A fitted model's guesses for possibly hypothetical materials (not first-principles results):

compound	space group	system	method	remark	result
Pd<sub>3</sub>Pb gate on ZrO<sub>2</sub>	-	-	ML-DFT-r2SCAN	a learned potential made the glass; this method failed a lab check	eWF 4.5 eV
amorphous 47HfO<sub>2</sub>·38ZnO·15TiO<sub>2</sub>	-	-	ML-r²SCAN+rVV10	a learned potential made the glass	ΔE<sub>form</sub> -3.0 eV per atom
I41md NbP(101) on P63/mmc ScAl3C3(0001)	-	-	ML-r²SCAN+rVV10 with HSE06 band edges	this method failed a lab check	Φ<sub>Bn</sub> 0.6 eV
Si<sub>0.875</sub>Ge<sub>0.03125</sub>Sn<sub>0.09375</sub>/Si<sub>0.5</sub>Ge<sub>0.4375</sub>Sn<sub>0.0625</sub> heterojunction, (001) orientation, at the in-plane lattice constant of In<sub>0.125</sub>Ga<sub>0.875</sub>As	-	-	ML-HSE06+SOC	this method failed a lab check	conduction-band offset (Si<sub>0.5</sub>Ge<sub>0.4375</sub>Sn<sub>0.0625</sub> minus Si<sub>0.875</sub>Ge<sub>0.03125</sub>Sn<sub>0.09375</sub>) 0.3 eV
amorphous Mg43Si42Ta15 oxynitride with 22% N	-	-	ML-DFT-HSE06	a learned potential made the glass	predicted electronic gap counting tail states 4.2 eV
orthorhombic PbO	Pbcm, #57	fluorine replacing oxygen (FO)	ML-DFT-HSE06	further charges may be stable	ε(+1/0) − E<sub>v</sub> 3.0 eV
tetragonal Ag<sub>5</sub>Zn<sub>4</sub>Ga	P4/mmm, #123	(221) facet	ML-DFT-r2SCAN	-	work function φ 4.4 eV
orthorhombic LiBeN	Pca2<sub>1</sub>, #29	-	ML-DFT-r2SCAN	-	G-modulus 105 GPa
monoclinic Na<sub>2</sub>BeB<sub>2</sub>O<sub>5</sub>	C2/c, #15	(100) facet, from the bulk band edges	ML-DFT-HSE06	-	valence band maximum below the vacuum level 6.7 eV
tetragonal AgCd<sub>2</sub>AlO<sub>4</sub>	I-42m, #121	-	ML-DD-r²SCANH with spin-orbit coupling	-	predicted energy band gap 1.9 eV
orthorhombic SF<sub>6</sub>	Pnma, #62	-	ML-r²SCAN+rVV10	-	effective hole mass 19 m_0
hexagonal C	P6<sub>3</sub>/mmc, #194	dilute La impurity	ML-r²SCAN+rVV10	-	enthalpy of solution from the pure element 6.9 eV